Machine-learning estimates, not calculations

Formula; Functional; Remark; Interfacial work of separation [J/m²]
cubic LaRu2(110)/cubic HfW2(110) stack; estimated r²SCAN+rVV10; -; 5.63
Cmcm ZrGe2(001) on Fm-3m TiN(100); estimated r²SCAN+rVV10; -; 1.45
body-centered cubic Nb(110)/orthorhombic Zr2Se(100) stack; estimated r²SCAN+rVV10; -; 2.87
tetragonal Sn(110)/tetragonal BiOI(001) stack; estimated r²SCAN+rVV10; this method failed a lab check: work of separation; 0.33
hexagonal Pr(0001)/monoclinic Pt5Se4(001) stack; estimated r²SCAN+rVV10; -; 2.85
Fm-3m Au(110) on P4/mbm V3B2(201); estimated r²SCAN+rVV10; -; 3.26
tetragonal CuAu(101)/trigonal SiO2(10-11) stack; estimated r²SCAN+rVV10; this method failed a lab check: work of separation; 1.71
rutile-type RuO2(110)/cubic AuZn(100) stack; estimated r²SCAN+rVV10; -; 2.68
cubic BaO(100)/tetragonal AcOBr(001) stack; estimated r²SCAN+rVV10; -; 0.16
tetragonal PaAs2(001)/tetragonal ZnSiAs2(100) stack; estimated r²SCAN+rVV10; this method failed a lab check: work of separation; 0.67
cubic RbH(110)/orthorhombic YCuS2(100) stack; estimated r²SCAN+rVV10; -; 0.63
ReO3-type ScF3(110)/orthorhombic Sb2Se3(101) stack; estimated r²SCAN+rVV10; -; 0.38
cubic Laves phase NdPt2(100)/hexagonal Be(10-10) stack; estimated r²SCAN+rVV10; -; 3.25
cubic AlP(111)A/cubic Si(111) stack; estimated r²SCAN+rVV10; -; 1.86
cubic LaZn(110)/cubic YIr2(110) stack; estimated r²SCAN+rVV10; -; 3.67
Fm-3m CaF2(111) on P4/nmm CaHI(001); estimated r²SCAN+rVV10; -; 0.17
Fm-3m Ag(110) on F-43m ScNiBi(100); estimated r²SCAN+rVV10; this method failed a lab check: work of separation; 1.75
orthorhombic Nb3B4(001)/hexagonal Nb2AlC(0001) stack; estimated r²SCAN+rVV10; -; 4.7
Fd-3m YIr2(100) on I4/mmm In(110); estimated r²SCAN+rVV10; -; 2.69
tetragonal Zr3Te(100)/tetragonal Zr3Ge(100) stack; estimated r²SCAN+rVV10; -; 3.31
hexagonal LiO(0001)/trigonal SrSb2O6(11-20) stack; estimated r²SCAN+rVV10; -; 1.03
P63mc MoN(11-20) on Fm-3m Ir(110); estimated r²SCAN+rVV10; -; 4.33
hexagonal SrP(10-10)/cotunnite-type BaH2(100) stack; estimated r²SCAN+rVV10; -; 1.12
tetragonal Pt2Si(101)/inverse perovskite Ti3InN(111) stack; estimated r²SCAN+rVV10; -; 3.68
A15 W(110)/monoclinic Ta2Te3(20-1) stack; estimated r²SCAN+rVV10; -; 1.56
orthorhombic GeAsSe(001)/t-ZrO2(001) stack; estimated r²SCAN+rVV10; -; 0.46
tetragonal TiAl(110)/tetragonal NbRu(101) stack; estimated r²SCAN+rVV10; -; 3.99
trigonal PtS2(0001)/trigonal MgBe2N2(0001) stack; estimated r²SCAN+rVV10; -; 0.38
anti-ThCr2Si2-type Gd2BiO2(101)/orthorhombic HfSi2(001) stack; estimated r²SCAN+rVV10; -; 1.48
orthorhombic SrSn(001)/cubic Ag2O(110) stack; estimated r²SCAN+rVV10; this method failed a lab check: work of separation; 2.58
face-centered cubic Rh(100)/tetragonal Cu2ZnGeS4(001) stack; estimated r²SCAN+rVV10; this method failed a lab check: work of separation; 1.98
Pm-3m LaZn(100) on P63/mmc Mg(10-10); estimated r²SCAN+rVV10; -; 1.83